Predictions of a model fitted to DFT for possibly hypothetical materials:

ML-HSE06 + spin-orbit coupling predicts that In0.25Al0.25Ga0.5As/In0.5Al0.5As0.75P0.25 on InP(001) (remark: this method failed a lab check) has a VBO (In0.25Al0.25Ga0.5As relative to In0.5Al0.5As0.75P0.25) of 0.30 eV.
ML-r2SCAN+rVV10 predicts that P63/mmc WSe2(0001) on I41/a CaMoO4(112) (remark: this method failed a lab check) has a work per unit area to separate the interface into two free surfaces of 0.32 J/m².